About these data: all values are estimated by a machine-learned model of the named method and are neither calculated nor measured. Some random noise has been added.

The ML-predicted r²SCAN+rVV10 work of separation after relaxation for Ti2N(111) covered first with 3.1e14 atoms/cm² of Cl and then with Cu(111) (remark: this method has passed no lab check, and failed one on pairs that react) is 0.7 J m-2.
The relaxed adhesion energy (work per area to split the interface, minimized over which surface keeps the impurity) obtained with ML-predicted r²SCAN+rVV10 for Mg(0001) on Mo2C(111) with 0.42 ML of Al between them (remark: this method has passed no lab check, and failed one on pairs that react) is about 2.3 J m-2.
The table lists the ML-predicted DFT-HSE06 binding energy (positive if they attract) (between neutral defects) for a pair made of a manganese interstitial and a substitutional oxygen dopant in Si-I as 1.81 eV.
Applied to In on Si's site next to Sr on Ge's site in zinc-blende SiGe (F-43m, an ordered alloy), ML-predicted DFT-HSE06 gives the complex binding energy (energy released on pairing) for neutral pair from neutral constituents as about 0.8 eV.
Note on Sb on Mo's site next to interstitial H in 2H-MoS2 (P63/mmc): pairing energy (neutral pair from neutral constituents, positive if bound) with ML-predicted DFT-HSE06 is 1.47 eV.
The ML-predicted DFT-HSE06 prediction for the binding energy (positive if they attract) (between neutral defects) of a complex of a Ru atom occupying a B lattice site and Pd in an interstitial position (Ru_B–Pdᵢ) in cubic BAs (F4̄3m) is 1.73 eV.
What does ML-predicted DFT-HSE06 give for the interstitial trapping energy (energy before capture minus energy after, neutral charge states throughout) of an extra F atom between lattice sites attached to a cluster of three Bi substituted next to a vacancy in Si-I? 2.3 eV.
